All values below are estimates from a machine-learned model of what the named method would give, not calculations or measurements. Some random noise has been added.

Going by ML-estimated HSE06, the defect-pair binding energy for interstitial Cu with the Be-on-Si substitution as its nearest neighbour in SiGe (F-43m) (remark: all defects neutral) should be 2.3 eV.
Within the ML-estimated r2SCAN approximation, the segregation energy for P on a host lattice site at the buried interface of NbNi3 (relaxed from COD 1522733)-covered Si(001) (remark: an idealized interface) takes the value -1.6 eV.
Method: ML-estimated r2SCAN; property: segregation energy (minimum dopant energy over interface sites minus its energy within the semiconductor); structure: substitutional N on the Si site at the interface of SiGe(001) with an overlayer of ZrGe (remark: an idealized interface); value: about -2.9 eV.
The ML-estimated HSE06 functional places the trap binding energy (last interstitial only, all species neutral, positive if trapped) for an extra Au atom between lattice sites trapped by a vacancy decorated with four Bi on adjacent substitutional sites in germanium at 0.74 eV.
Method: ML-estimated HSE06; property: association energy (energy released on pairing, with all species neutral); structure: bulk 2H-MoS2 containing the O-on-S substitution and Te occupying one S site as nearest neighbours; value: 0.1 eV.
Result for a single Ag interstitial and Fe occupying one Hf site on neighbouring sites in HfO2 (P21/c), ML-estimated HSE06 level, association energy (energy released on pairing, with all species neutral): 5.2 eV.
The value we adopt for the ML-estimated r2SCAN+rVV10 relaxed work of separation (impurity left on the energetically preferred surface) of AgMg(110) on N-ended Ta2N(11-21) (ε-Fe2N structure) with H at 5.9 atoms per nm² between them (remark: this method has passed no lab check, and failed one on pairs that react) is 1.4 J/m².
The ML-estimated r2SCAN value of the interface segregation energy (lowest-energy interface site minus semiconductor bulk site) for an interstitial Li atom at the buried interface of Al (fcc)-covered Si(001) (remark: an idealized interface) is about -0.7 eV.
If you need the relaxed work of separation for the Tl(0001)/rhombohedral MoB2-type MoB2(01-12) stack with Cl impurities at 1.2e15 cm⁻² between the layers (remark: this method has passed no lab check, and failed one on pairs that react), ML-estimated r2SCAN+rVV10 gives 1.6 J/m2.
With the ML-estimated r2SCAN functional, the segregation energy per dopant atom for an interstitial Mn atom where YGe (CrB type) meets SiGe(001) (remark: an idealized interface) works out to about -1.8 eV.
In ML-estimated HSE06, the association energy (energy released on pairing, with all species neutral) associated with the 1NN complex of Re at a site normally held by Zn with Au substituting for Zn in zinc-blende ZnTe is 2.2 eV.
With the ML-estimated HSE06 functional, the association energy (energy released on pairing, with all species neutral) for a complex of Cl substituting for N and interstitial Sc at nearest-neighbour separation in BN (F-43m) works out to about 0.8 eV.
The ML-estimated HSE06 prediction for the binding energy of Mn substituting for W next to a single Cu interstitial in bulk 2H-WSe2 (remark: all defects neutral) is 1.4 eV.
Within the ML-estimated r2SCAN approximation, the segregation energy per dopant atom for the Mo8P5 (relaxed from COD 1527600)/Si(111) heterointerface hosting a substitutional Ge atom (remark: an idealized interface) takes the value 0.1 eV.
Within ML-estimated HSE06, the cumulative binding energy for a single Be2GaV defect in germanium (remark: all defects neutral) comes to 1.9 eV.
Entry for F at a site normally held by Si directly beside interstitial vanadium in SiGe, ordered as zinc blende (the real alloy is random): ML-estimated HSE06 pair dissociation energy (energy needed to split the neutral pair into isolated neutral defects) = 2.4 eV.
Using ML-estimated HSE06, we find that the binding energy for substitutional Fe on the Si site and Ag substituting for Si on neighbouring sites in SiGe (remark: all defects neutral) is 0.38 eV.
